Estimates, from a fitted model

# ML-estimated compression modulus [GPa]; ML-estimated highest phonon frequency [cm⁻¹]; ML-estimated shear modulus [GPa]; ML-estimated characteristic Debye temperature [kelvin]
Fe8Cu5, 130, 290, 53, 367
rubidium tribromide (RbBr3), 8, 240, 4.3, 112
Cr4LaLiS8, 80, 420, 40, 361
K6Cu3Bi5, 18, 210, 9, 146
Fe4P12S, 140, 530, 130, 685
Mg0.99Mn0.01O2H2, 41, 4000, 37, 576
Re3Tl2S6, 42, 420, 21, 170
ordered Ba0.5Ca0.5GeO3 (C2/c, #15), 79, 890, 42, 389
Al0.77Pt3.23, 260, 260, 79, 262
Rb3GaH6, 13, 1700, 9, 211
ZrCuMo, 160, 270, 64, 345
LaRu4Ge12, 130, 300, 70, 362
La0.89Ta0.11, 31, 130, 16, 140
Pt0.3Ag0.7, 150, 190, 48, 254
BaTe2S5, 22, 390, 12, 181
Be3Al2Ge6O18, 150, 1100, 63, 602
Ca2O, 41, 340, 17, 337
BaC2Se2O6F6, 18, 1400, 10, 212
CoRhPb, 140, 220, 41, 207
Co2Zr3C0.79N0.21, 160, 570, 70, 348
V0.952Ni0.048, 170, 300, 45, 399
BaAl2Ir2O8, 110, 860, 51, 355
HoCo2Au, 130, 240, 48, 252
cobalt diboride (CoB2), 260, 890, 140, 801
Lu2SiN2O2, 170, 1100, 76, 411
HfB3, 250, 950, 210, 720
Tl3GaO6, 160, 640, 45, 295
ErP12Os4, 200, 520, 110, 487
Si8BBrO18, 75, 1300, 44, 559
Zn3Ag4Pt2F18, 56, 590, 19, 238
BaCuO2, 90, 540, 38, 326
Zr3As2, 120, 290, 64, 315